Values estimated by a neural network (not first-principles results)

Calculations on P4mm BaTiO3(100) on C2/m Ga2O3(100) with ML-r²SCAN+rVV10 (remark: this method failed a lab check) yield a work of separation of 1.9 J m⁻².
With ML-r²SCAN+rVV10, we obtain for Nb5Te4(100) [I4/m] on top of BaSnF6(01-12) [R-3] (remark: this method failed a lab check) a work of separation of 0.3 J m⁻².